Surrogate-model predictions

surrogate r2SCAN+rVV10 gives an orthorhombic Hf$_3$AlN(010)/hexagonal boron nitride (0001) junction (remark: this method failed a lab check: work of separation) a W$_{sep}$ of 0.4 J m-2.

surrogate r2SCAN+rVV10 gives Fd-3m YIr2(110) on Pm-3m SrMg(110) a W$_{sep}$ of 2.9 J m-2.

surrogate r2SCAN+rVV10 predicts that Pnma NiSi(111) on Im-3m Cr(100) has a W$_{sep}$ of 3.8 J m-2.

surrogate r2SCAN+rVV10 predicts that a cubic calcium(100)/cubic trimolybdenum silicide (100) junction has a W$_{sep}$ of 2.3 J m-2.

surrogate r2SCAN+rVV10 gives an orthorhombic yttrium monosilicide (001)/rhombohedral KErS$_2$(0001) junction (remark: this method failed a lab check: work of separation) a W$_{sep}$ of 0.3 J m-2.

surrogate r2SCAN+rVV10 predicts that an orthorhombic YGe(001)/cubic Laves phase HfMo$_2$(110) junction has a W$_{sep}$ of 3 J m-2.

surrogate r2SCAN+rVV10 predicts that I4/m Nb4N5(001) on Pm-3m YZn(110) has a W$_{sep}$ of 2.7 J m-2.

surrogate r2SCAN+rVV10 gives Fm-3m ErSb(100) on R-3m Sb(01-15) a W$_{sep}$ of 0.5 J m-2.

surrogate r2SCAN+rVV10 predicts that the zirconium(0001)/nickel monosilicide (210) (MnP structure) interface (remark: this method has passed no lab check, and failed one on pairs that react) has a W$_{sep}$ of 3.8 J m-2.

surrogate r2SCAN+rVV10 predicts that a hexagonal tungsten carbide (10-10)/WC-type zirconium monotelluride (10-11) junction has a W$_{sep}$ of 3.4 J m-2.

surrogate r2SCAN+rVV10 predicts that P42/nmc Nb4O5(101) on Cmcm Y3Ge4(001) has a W$_{sep}$ of 2.4 J m-2.

surrogate r2SCAN+rVV10 gives a rhombohedral germanium telluride (11-20)/orthorhombic La$_3$TaO$_7$(001) junction a W$_{sep}$ of 0.7 J m-2.